Estimated by a model fitted to DFT

Q: What does ML-predicted r²SCAN+rVV10 give for the HfSi(210)/trigonal SiO2(10-10) interface (remark: this method failed a lab check: work of separation)?
A: The ideal work of separation (W_sep) is 2.44 J/m2.

Task: estimate the ML-predicted r²SCAN+rVV10 result for I4/mmm CsAuCl3(001) on Pca21 ZrO2(100).
Answer: ideal work of separation (W_sep) 0.23 J/m2

Q: What does ML-predicted r²SCAN+rVV10 give for P42/nmc ZrO2(101) on P-3m1 Pr2O2Se(0001)?
A: The ideal work of separation (W_sep) is 1.55 J/m2.

Task: estimate the ML-predicted r²SCAN+rVV10 result for the Mo2N(101)/W2C(010) interface.
Answer: ideal work of separation (W_sep) 5.46 J/m2

Task: estimate the ML-predicted r²SCAN+rVV10 result for R-3m CdCl2(0001) on Fdd2 PtF4(110).
Answer: ideal work of separation (W_sep) 0.19 J/m2

Task: estimate the ML-predicted r²SCAN+rVV10 result for the ZnGeP2(101)/tetragonal BaTiO3(110) interface.
Answer: ideal work of separation (W_sep) 0.83 J/m2

Q: What does ML-predicted r²SCAN+rVV10 give for the Pd3S(001)/PdCu3(110) interface?
A: The ideal work of separation (W_sep) is 3.24 J/m2.

Q: What does ML-predicted r²SCAN+rVV10 give for the YAg(100)/LuIr2(111) interface?
A: The ideal work of separation (W_sep) is 4.18 J/m2.